These calculated values have been blurred a little, so none is exact

baddeleyite-type HfO2, C–F defect pair (C_O–F_i)
functional: approximate hybrid DFT (HSE06)
remark: C_O–F_i(+4) can rearrange into a lower defect; C_O–F_i(+3) can rearrange into a lower defect; C_O–F_i can rearrange into a lower defect
(4+/3+) charge transition level above the VBM: 1.82 eV

α-Al2O3 in R-3c, Ca–Zn defect pair (Ca_Al–Zn_Al)
functional: approximate hybrid DFT (HSE06)
remark: the host may rearrange around Ca_Al–Zn_Al(+1)
binding energy of the complex (Ca_Al⁺ + Zn_Al⁰ ⇌ (Ca_Al–Zn_Al)⁺, energy released on pairing): 0.68 eV